Neural-network predictions (not simulated directly).

Calculations on the (11-20) surface of Hf8ScTi4N11 in P-62m with ML-RPBE yield an adsorption energy of atomic oxygen at the GGA-RPBE level of -2.67 eV.

Calculations on LaPd6ScSe4S4 (102) in P4/mmm with ML-RPBE yield a ΔE_CO* (RPBE) of -1.02 eV.